Surrogate-model predictions

surrogate r2SCAN+rVV10 predicts that Cmcm ZrTe5(010) on P63/mmc Ti2GaN(10-10) has a work of interfacial separation of 0.7 J m⁻².
surrogate r2SCAN+rVV10 gives tetragonal TaP (103)/cubic HfRu (110) a work of interfacial separation of 3.7 J m⁻².
surrogate r2SCAN+rVV10 predicts that orthorhombic ZnGeN<sub>2</sub> (100)/trigonal CaCd<sub>2</sub>P<sub>2</sub> (10-11) has a work of interfacial separation of 1.2 J m⁻².
surrogate r2SCAN+rVV10 predicts that cubic Cu<sub>3</sub>NbSe<sub>4</sub> (100)/pyrochlore La<sub>2</sub>Sn<sub>2</sub>O<sub>7</sub> (100) has a work of interfacial separation of 1.2 J m⁻².
surrogate r2SCAN+rVV10 predicts that tetragonal Ta<sub>2</sub>Si (101)/cubic Ir (110) has a work of interfacial separation of 6.1 J m⁻².
surrogate r2SCAN+rVV10 gives orthorhombic Ni<sub>2</sub>Si (100)/hexagonal Sm (0001) a work of interfacial separation of 3.4 J m⁻².
surrogate r2SCAN+rVV10 gives P4/nmm Ta2Se(001) on P63/mmc TaS2(0001) a work of interfacial separation of 0.5 J m⁻².
surrogate r2SCAN+rVV10 predicts that the Tl (0001)/Nb<sub>2</sub>O<sub>5</sub> (110) (B-type pentoxide structure) interface (remark: this method failed a lab check: a work of adhesion's change between two substrates) has a work of separation (WoS) of 0.6 J m⁻².
surrogate r2SCAN+rVV10 predicts that P4/nmm PaAs2(001) on Pm-3m YAg(110) has a work of interfacial separation of 1.8 J m⁻².
surrogate r2SCAN+rVV10 predicts that body-centered cubic Na (110)/rhombohedral SrCN<sub>2</sub> (11-20) (remark: this method failed a lab check: work of separation) has a work of interfacial separation of 0.5 J m⁻².
surrogate r2SCAN+rVV10 gives orthorhombic Sr<sub>2</sub>Ge (100)/cubic spinel ZnAl<sub>2</sub>S<sub>4</sub> (100) a work of interfacial separation of 1.4 J m⁻².
surrogate r2SCAN+rVV10 gives P63/mmc Zn(10-10) on P6322 Ni3N(10-11) a work of interfacial separation of 3.8 J m⁻².
surrogate r2SCAN+rVV10 predicts that P63/mmc Co(10-11) on P4bm Ba2TiSi2O8(100) (remark: this method failed a lab check: work of separation) has a work of interfacial separation of 0.8 J m⁻².
surrogate r2SCAN+rVV10 gives rhombohedral Ba<sub>2</sub>NF (10-14)/orthorhombic PdP<sub>2</sub>O<sub>6</sub> (210) a work of interfacial separation of 2.1 J m⁻².
surrogate r2SCAN+rVV10 gives cubic VH<sub>2</sub> (110)/SiC (110) [F-43m] (remark: this method failed a lab check: work of separation) a work of interfacial separation of 3.1 J m⁻².
surrogate r2SCAN+rVV10 predicts that P4/mbm Ta3B2(110) on P63/mmc ScAl3C3(0001) (remark: this method failed a lab check: work of separation) has a work of interfacial separation of 2.8 J m⁻².
surrogate r2SCAN+rVV10 gives cubic AgCl (100)/tetragonal Cu<sub>2</sub>ZnSnSe<sub>4</sub> (001) a work of interfacial separation of 0.8 J m⁻².
surrogate r2SCAN+rVV10 predicts that trigonal Ac<sub>2</sub>O<sub>3</sub> (01-11)/tetragonal Rb<sub>2</sub>HgO<sub>2</sub> (101) has a work of interfacial separation of 0.9 J m⁻².
surrogate r2SCAN+rVV10 gives cubic LuMg (110)/cubic LaMg<sub>2</sub> (100) a work of interfacial separation of 1.9 J m⁻².
surrogate r2SCAN+rVV10 gives body-centered cubic Li (111)/orthorhombic NiSi (001) a work of interfacial separation of 2.4 J m⁻².
surrogate r2SCAN+rVV10 predicts that Rh(111) on B-ended ReB2(0001) (rhenium diboride structure) (remark: this method has passed no lab check, and failed one on pairs that react) has a work of separation (WoS) of 4 J m⁻².
surrogate r2SCAN+rVV10 predicts that B2 NdCd (111)/tetragonal WSi<sub>2</sub> (001) has a work of interfacial separation of 2.8 J m⁻².
surrogate r2SCAN+rVV10 gives the Sb (0001)/YSi (010) (CrB structure) interface (remark: this method has passed no lab check, and failed one on pairs that react) a work of separation (WoS) of 1.2 J m⁻².
surrogate r2SCAN+rVV10 predicts that CrSi2-type TaGe<sub>2</sub> (10-10)/hexagonal V<sub>2</sub>AlC (0001) has a work of interfacial separation of 4.1 J m⁻².
surrogate r2SCAN+rVV10 predicts that the Fe (110)/KMgF<sub>3</sub> (110) (cubic perovskite structure) interface (remark: this method failed a lab check: a work of adhesion's change between two substrates) has a work of separation (WoS) of 0.7 J m⁻².
surrogate r2SCAN+rVV10 gives Im-3m Cs(100) on R-3m AgScO2(01-12) (remark: this method failed a lab check: work of separation) a work of interfacial separation of 0.7 J m⁻².
surrogate r2SCAN+rVV10 predicts that the Pt (001)/HfO<sub>2</sub> (110) (polar orthorhombic hafnia structure) interface (remark: this method failed a lab check: a work of adhesion's change between two substrates) has a work of separation (WoS) of 1.8 J m⁻².
surrogate r2SCAN+rVV10 gives face-centered cubic Al (100)/emplectite BiCuS<sub>2</sub> (001) (remark: this method failed a lab check: work of separation) a work of interfacial separation of 1 J m⁻².
surrogate r2SCAN+rVV10 predicts that tetragonal InGaP<sub>2</sub> (100) [zincblende (110)]/orthorhombic Sr<sub>3</sub>GeO (100) has a work of interfacial separation of 1.3 J m⁻².
surrogate r2SCAN+rVV10 gives cubic YbHg (110)/orthorhombic CaCl<sub>2</sub> (110) (remark: this method failed a lab check: work of separation) a work of interfacial separation of 0.6 J m⁻².
surrogate r2SCAN+rVV10 gives cubic ScS (100)/orthorhombic Ag<sub>3</sub>Sn (100) a work of interfacial separation of 1 J m⁻².
surrogate r2SCAN+rVV10 predicts that Pm-3m TiRu(111) on Cmcm Zr3AlN(001) has a work of interfacial separation of 4.1 J m⁻².